compound	space group	theory	remark	result
Sr3Ca on amorphous ZrO2	-	ML-DFT-r2SCAN	a learned potential made the glass	unrelaxed work of separation 3.11 J/m²
Cs3VPd3S7	C222	ML-r²SCAN+rVV10	-	shear modulus 9.0 GPa